Surrogate-model predictions

We ran ML-predicted r2SCAN+rVV10 on a RhSi(111) (P2$_{1}$3)/La(0001) (P6$_{3}$/mmc) junction and found that its work of separation is 3.77 J/m². When I4/mmm Mn2Au(001) on R-3m NaInS2(10-11) is calculated with ML-predicted r2SCAN+rVV10 (remark: this method failed a lab check: work of separation), the work of separation is 1.37 J/m². We ran ML-predicted r2SCAN+rVV10 on a Ti$_{2}$GaN(0001) (P6$_{3}$/mmc)/TiRu(100) (Pm$\bar{3}$m) junction and found that its work of separation is 5.3 J/m². We ran ML-predicted r2SCAN+rVV10 on a Sn(101) (I4$_{1}$/amd)/YB$_{12}$(110) (Fm$\bar{3}$m) junction and found that its work of separation is 1.91 J/m². When I41/amd Sn(110) on P-421m BaTe3(101) is calculated with ML-predicted r2SCAN+rVV10 (remark: this method failed a lab check: work of separation), the work of separation is 0.57 J/m². When a NdCd(110) (Pm$\bar{3}$m)/SrCaSn(100) (Pnma) junction is calculated with ML-predicted r2SCAN+rVV10 (remark: this method failed a lab check: work of separation), the work of separation is 1.15 J/m². We ran ML-predicted r2SCAN+rVV10 on a NiSi(001) (Pnma)/ThIr$_{5}$(11$\bar{2}$1) (P6/mmm) junction and found that its work of separation is 4.59 J/m². When a Fe$_{2}$B(211) (I4/mcm)/Co$_{2}$B(101) (I4/mcm) junction is calculated with ML-predicted r2SCAN+rVV10, the work of separation is 4.27 J/m².